Estimates, from a fitted model

For each compound: ML-estimated enthalpy of formation [eV per atom]; ML-estimated volume per atom [Å³]
Mo₀.₉Ru₀.₁, 0.01, 15.35
Na2W6Se6, -0.57, 21.3
Cs₂CaZrBr₈, -2.03, 35.9
Gd(SH)₃, -0.99, 15.70
NdO2, -3.24, 13.93
BRh2, -0.26, 11.39
CrSeO₅, -1.29, 12.64
CoCu, 0.07, 11.46
Rh₂TiAl, -0.97, 14.05
FAu2, -0.41, 16.34
YbRh₃I₉Br₃, -0.67, 34.1
CaSi₄, -0.22, 20.0
Y₆Ho₂Si₅Fe₂, -0.71, 21.9
Tl₃B₂₈, 0.04, 8.96
Na4Se3Sn, -0.99, 26.4
CuGeS, -0.26, 17.61
SiV, -0.52, 13.20
LuP₀.₉₅As₀.₀₅O₄, -3.34, 11.57
Bi2Pb2S2OF4, -1.62, 18.96
ErV₂Si₂, -0.66, 16.19
Sc₃Ag₃Bi, -0.45, 20.7
TiPt₂, -0.84, 15.21
CoBrO, -0.91, 17.68
Nd₅ClO₇, -3.67, 16.94